Predictions of a model fitted to DFT:

When a N-on-Se substitution (NSe) in monoclinic SrTeSe₂ (Pm) is calculated with ML-r2SCAN+rVV10 with HSE06 band edges (remark: further charges may be stable), the (−1/0) CTL above the VBM is 0.05 eV. When P-6m2 MoP(10-11) on R-3c Al2O3(01-12) is calculated with ML-r2SCAN+rVV10 with HSE06 band edges (remark: this method failed a lab check), the φ_Bn is 3.98 eV.